# Output of a DFT surrogate for real and hypothetical materials (not first-principles results)

Calculations on a single Ba ↔ Sr site swap in Ti₄Sr₃BaO₁₂ (I4mm) (charge: 0) with ML-DFT-r2SCAN yield a defect formation energy E_form of a closely spaced antisite pair of -0.04 eV. With ML-DFT-r2SCAN, we obtain for In and Au on each other's sites in Au3In (P-4m2) (charge: 0) a defect formation energy E_form of a closely spaced antisite pair of 0.31 eV. Calculations on AuO (P42/mmc) with ML-DFT-r2SCAN yield a predicted E_g of 0.00 eV. With ML-r2SCAN with hybrid band edges, we obtain for the a-ZrO₁.₄₅N₀.₃₆/MoTe₂ monolayer heterojunction (remark: a learned potential made the glass; this method failed a lab check) a conduction-band offset ΔE_c (Zr₁O₁.₄₅N₀.₃₆ minus MoTe₂) of 1.14 eV.